Values estimated by a neural network for materials that may not exist:

C6H9IO3 [P-1] / ML-r2SCAN+rVV10 / conduction-band effective mass: 5.1 m0
AgKSO4 [P-3m1] / ML-r²SCAN / conduction-band effective mass: 0.56 m0
CrNd4Si3O14 [Pmmn] / ML-r²SCAN / conduction-band effective mass: 10.3 m0
NbIn11La6O28 [C2] / ML-r²SCAN / conduction-band effective mass: 0.41 m0
InAu2BiO6 [R3] / ML-HSE06 with spin-orbit coupling where it matters, over all directions / conduction-band effective mass: 1.13 m0
RuZrI6 [P31m] / ML-r2SCAN, without spin-orbit coupling / conduction-band effective mass: 1.86 m0
Rb2Ba2IrO6 [C2/m] / ML-r²SCAN / conduction-band effective mass: 6.7 m0
PaLiNaCl6 [P-31c] / ML-r2SCAN+rVV10 / conduction-band effective mass: 37 m0
Zr4FeMgO10 [P4/ncc] / ML-r2SCAN+U / conduction-band effective mass: 2.08 m0
Mo4CrLi3Rb2N5O23 [P-1] / ML-r2SCAN+U / conduction-band effective mass: 20.8 m0
ScAs3Te6 [P2_1/m] / ML-r2SCAN+rVV10 / conduction-band effective mass: 0.39 m0
CdZnP4 [Pc] / ML-r2SCAN+rVV10 / conduction-band effective mass: 0.59 m0
Tl2Sr2S5 [P1] / ML-r2SCAN+rVV10 / conduction-band effective mass: 0.43 m0
BaMn(TmO4)ClF [P21/c] / ML-r2SCAN+U / conduction-band effective mass: 5.9 m0
W2TcSe6 [P-6m2] / ML-r2SCAN+rVV10 / conduction-band effective mass: 1.00 m0
InY2P3Se12 [I-4] / ML-r²SCAN / conduction-band effective mass: 1.30 m0
CsMoAs2O8 [P-1] / ML-r2SCAN+U / conduction-band effective mass: 4.7 m0
Mg7LiNaTe4H8 [P-1] / ML-r²SCAN / conduction-band effective mass: 0.52 m0
PdSr2Cs2O5 [P-1] / ML-r²SCAN / conduction-band effective mass: 9.8 m0
NbIn3Sr3Si2O14 [P321] / ML-r²SCAN / conduction-band effective mass: 0.56 m0
Fr2KZrOF5 [I4mm] / ML-r²SCAN / conduction-band effective mass: 0.46 m0
RbCoUS3 [Cmcm] / ML-r2SCAN+rVV10 / conduction-band effective mass: 2.8 m0
TlHf2Cs3Cl3F9 [Cmcm] / ML-r2SCAN+rVV10 / conduction-band effective mass: 2.53 m0
Zn15SrTeS15 [Pmn2_1] / ML-r²SCAN / conduction-band effective mass: 0.216 m0